Estimates from a network trained on simulations for materials that may not exist (not calculations)

ML-r²SCAN run on TaW6N8 [R-3m] finished: formation energy = -0.51 eV/atom